A fitted model's guesses for materials that may not exist

Ba₂TiO₄(001)/LiRhO₂(101̄4) heterojunction; ML-r2SCAN+rVV10 with HSE06 band edges; valence offset (film less substrate): -1.47 eV
HfSe₃(001)/K₂Se(111) heterojunction; ML-r2SCAN+rVV10 with HSE06 band edges; valence offset (film less substrate): -0.32 eV
SnF₄(001)/NaYS₂(101̄4) heterojunction; ML-r2SCAN+rVV10 with HSE06 band edges; valence offset (film less substrate): -5.21 eV
C2/m PaOBr3(001) on Pnma Nd2S3(101), fit 2; ML-r2SCAN+rVV10 with HSE06 band edges (remark: 4f levels left out); valence offset (film less substrate): -1.85 eV
InGaP₂(112) [zincblende (110)]/tetragonal HfO₂(100) heterojunction, lattice match 3; ML-r2SCAN+rVV10 with HSE06 band edges; valence offset (film less substrate): 3.32 eV
BaTe₂(112)/AlTaO₄(010) heterojunction; ML-r2SCAN+rVV10 with HSE06 band edges; valence offset (film less substrate): 3.51 eV
SbI₃(011̄2)/SiB₃(010) heterojunction; ML-r2SCAN+rVV10 with HSE06 band edges; valence offset (film less substrate): 0.07 eV
BaS(100)/MgI₂(011̄1) heterojunction; ML-r2SCAN+rVV10 with HSE06 band edges; valence offset (film less substrate): 0.50 eV
InN(112̄0)/Ge(110) heterojunction, lattice match 2; ML-r2SCAN+rVV10 with HSE06 band edges; valence offset (film less substrate): -1.43 eV
LuNbO₄(110)/CaGeN₂(001) heterojunction; ML-r2SCAN+rVV10 with HSE06 band edges; valence offset (film less substrate): -1.99 eV
Ba₃MgNb₂O₉(112̄0)/RbSmS₂(0001) heterojunction; ML-r2SCAN+rVV10 with HSE06 band edges (remark: 4f levels left out); valence offset (film less substrate): -3.71 eV
MgTe(101̄0)/BaTiF₆(011̄2) heterojunction; ML-r2SCAN+rVV10 with HSE06 band edges; valence offset (film less substrate): 5.23 eV
F-43m SiGe(110) on Fd-3m C(111), fit 4; ML-r2SCAN+rVV10 with HSE06 band edges; valence offset (film less substrate): 0.89 eV
Li₃P(0001)/Cs₂PtCl₆(111) heterojunction; ML-r2SCAN+rVV10 with HSE06 band edges; valence offset (film less substrate): 2.14 eV
Fm-3m NaCl(100) on P-3m1 SrZn2As2(10-11); ML-r2SCAN+rVV10 with HSE06 band edges; valence offset (film less substrate): -4.42 eV
AlInAs₂(001) [zincblende (100)]/LaN(100) heterojunction; ML-r2SCAN+rVV10 with HSE06 band edges; valence offset (film less substrate): 0.44 eV